Q: What does ML-r²SCAN+rVV10 give for O₁₆H₁₈Cu₄I₄P₆ (space group P1̄)?
A: The DOS effective mass md* of the conduction band is 5.1 mₑ.